Rough figures, taken from calculations and perturbed at random

formula & symmetry & case & functional & remark & result \\
\hline
2H-MoS2 & - & C–Ti defect pair (C(S)–Ti(Mo)) & approximate HSE06 & - & trap level Et − Ev (−/2−) 0.44 eV \\
baddeleyite-type HfO2 & - & S–Y defect pair (S(O)–Y(Hf)) & approximate HSE06 & a level of S_O–Y_Hf may be missing & binding energy Eb (> 0 is attractive) for S(O)^× + Y(Hf)′ -> (S(O)–Y(Hf))′ 0.52 eV \\
GaP & F-43m & Cr migration by the interstitial mechanism, zinc-blende, charge +1, unpaired electrons: 5 & approximate r2SCAN & - & E_mig for 3D diffusion 1.07 eV \\
cubic Sc2O3 & Ia-3 & Si on Sc's site next to Si on Sc's site & approximate HSE06 & - & trap depth Ec − Et (2+/0) 0.78 eV \\
tungstenite (WS2) & P63/mmc, hexagonal & N–vacancy defect pair (N(S)–V(W)) & approximate HSE06 & - & binding energy Eb (> 0 is attractive) for N(S)^× + V(W)^× -> (N(S)–V(W))^× -0.08 eV \\
diamond cubic Si & Fd-3m, cubic & C–Li defect pair (C(Si)–Li(i)) & approximate HSE06 & - & binding energy Eb (> 0 is attractive) for neutral defects -0.11 eV \\
4H-SiC & - & Ge–Ti defect pair (Ge(Si)–Ti(Si)) & approximate HSE06 & - & binding energy Eb (> 0 is attractive) for Ge(Si)^× + Ti(Si)′ -> (Ge(Si)–Ti(Si))′ -0.13 eV \\
α-quartz GeO2 & P3121 & Al on Ge's site next to interstitial H & approximate HSE06 & the host may rearrange around H_i(-1) & binding energy Eb (> 0 is attractive) for Fermi energy at the conduction band edge 0.11 eV \\
MgO & Fm-3m, cubic & N–N defect pair (N(O)–N(O)) & approximate HSE06 & - & binding energy Eb (> 0 is attractive) for N(O)′ + N(O)^× -> (N(O)–N(O))′ 0.68 eV \\
BN & F-43m, cubic & Be–vacancy defect pair (Be(B)–V(B)) & approximate HSE06 & Be_B–v_B can rearrange into a lower defect & trap level Et − Ev (0/−) 0.82 eV \\
zinc-blende SiGe & F-43m & As on Si's site next to interstitial O, an ordered alloy & approximate HSE06 & As_Si–O_i(+1) can rearrange into a lower defect & binding energy Eb (> 0 is attractive) for Fermi energy at the valence band edge 0.09 eV \\
bixbyite Y2O3 & - & Zr–O defect pair (Zr(Y)–O(i)) & approximate HSE06 & - & binding energy Eb (> 0 is attractive) for Fermi energy at the conduction band edge -0.37 eV \\
wurtzite AlN & - & Ca–Zr defect pair (Ca(Al)–Zr(Al)) & approximate HSE06 & - & binding energy Eb (> 0 is attractive) for Ca(Al)′ + Zr(Al)^• -> (Ca(Al)–Zr(Al))^× 0.62 eV \\
anatase TiO2 & I41/amd, tetragonal & Nb–vacancy defect pair (Nb(Ti)–V(Ti)) & approximate HSE06 & the host may rearrange around Nb_Ti–v_Ti(0); the host may rearrange around v_Ti(0) & binding energy Eb (> 0 is attractive) for neutral defects 1.92 eV \\
HfZrO4 & Pc & La on Zr's site next to a vacancy of O, an ordered alloy & approximate HSE06 & - & binding energy Eb (> 0 is attractive) for La(Zr)′ + V(O)^• -> (La(Zr)–V(O))^× 1.1 eV \\
zinc blende ZnTe & - & vacancy–H defect pair (V(Te)–H(i)) & approximate HSE06 & v_Te–H_i can rearrange into a lower defect; v_Te can rearrange into a lower defect & binding energy Eb (> 0 is attractive) for Fermi energy at mid-gap 2.23 eV \\